Estimates, from a fitted model

For each compound: ML-estimated band gap [eV]; ML-estimated modulus of compression [GPa]; ML-estimated shear modulus [GPa]; ML-estimated melting point T_m [K]; ML-estimated θ_D [kelvin]
Sr3As2S8: 2.41, 35.7, 18.3, 1183, 260
NaNiPO4: 4.58, 79, 50, 1481, 557
NbLiS3: 1.14, 51, 23.6, 1133, 311
Nd10Se14S (I4_1/acd): 1.99, 71, 32.7, 1870, 241
La1.3Bi0.7S3: 1.35, 62, 31.6, 1611, 257
Ca3BCNCl2: 2.89, 51, 25.8, 1383, 378
BAg(PS3)2: 2.66, 24.6, 12.7, 789, 218
CeNa6N9O27: 3.81, 22.5, 10.4, 578, 288
SnIn2MnS5: 1.38, 44.9, 23.8, 1133, 240
Ag3Gd2NaTe5 (Cmcm): 1.09, 39.5, 17.5, 1229, 165
Ti2PbO5: 3.11, 80, 49.8, 1502, 382
Cd1.9Zn0.1ScInTe5: 1.24, 29.5, 14.3, 1109, 166
ZnBF5: 8.02, 27.2, 18.1, 618, 316
ZnLiAsSe4 (I-4): 1.82, 27.9, 14.6, 853, 213
FeC4PH10Se2F6: 2.93, 14.9, 6.6, 418, 233
DyTa0.6Nb0.4O4: 4.58, 173, 75, 2165, 421
Rb3In2I9: 2.41, 10.8, 5.3, 637, 103
NaNb3Al4O12: 2.63, 174, 85, 1840, 617
YGdSeO2: 3.49, 105, 54, 2257, 340
Ba2P2Se5 (P21): 1.97, 27.2, 14.6, 1105, 183
PbSr2S4: 1.76, 42.0, 20.8, 1332, 222
K3LiMo2O8: 4.55, 28.6, 13.9, 1067, 280
Gd4TiS4O4: 1.11, 97, 47.7, 1878, 326
KIn0.5Al0.5Te2O6: 4.08, 39.9, 24.2, 1129, 284